Rough figures, taken from calculations and perturbed at random.

The approximate HSE06 result for the binding energy Eb (neutral pair from neutral constituents, energy released on pairing) of B on Mg's site next to Li on Mg's site in MgO (Fm-3m) is 6.6 eV.
System: the Hf-H pair (Hf_Si–Hᵢ) in α-quartz silicon dioxide; functional: approximate HSE06; binding energy Eb (neutral pair from neutral constituents, energy released on pairing): about 0.52 eV.
Approximate HSE06 predicts the binding energy Eb (neutral pair from neutral constituents, energy released on pairing) for Ga on Ge's site next to interstitial Li in diamond-cubic Ge (Fd-3m) to be 1.08 eV.
Within the approximate HSE06 approximation, the binding energy Eb (neutral pair from neutral constituents, energy released on pairing) for the Be-Se pair (BeIn–SeP) in zinc blende indium(III) phosphide takes the value 1.30 eV.
Our approximate HSE06 estimate of the binding energy Eb (neutral pair from neutral constituents, energy released on pairing) for the Al-H pair (Al_Hf–Hᵢ) in monoclinic ordered Hf₀.₅Zr₀.₅O₂ (No. 7, atomically ordered alloy) is about 5.45 eV.
Here the binding energy Eb (neutral pair from neutral constituents, energy released on pairing) for Cl on O's site next to Hf on Ga's site in β-Ga2O3 (C2/m) is given by approximate HSE06 as -0.36 eV.
The short answer is that the approximate HSE06 binding energy Eb (neutral pair from neutral constituents, energy released on pairing) for the N-Zn pair (NO–ZnCu) in cuprite dicopper oxide is about 1.66 eV.
For the Hf-Sr pair (HfLa–SrLa) in A-type lanthanum(III) oxide (remark: a level of Hf_La(0) may be missing), the binding energy Eb (neutral pair from neutral constituents, energy released on pairing) expected from approximate HSE06 is 4.40 eV.
The table lists the approximate HSE06 binding energy Eb (neutral pair from neutral constituents, energy released on pairing) for the Ta-vacancy pair (TaW–VW) in 2H-tungsten disulphide (No. 194) as about 0.29 eV.
The binding energy Eb (neutral pair from neutral constituents, energy released on pairing) that approximate HSE06 assigns to the Li-S pair (LiGa–SN) in α-gallium(III) nitride is 4.3 eV.
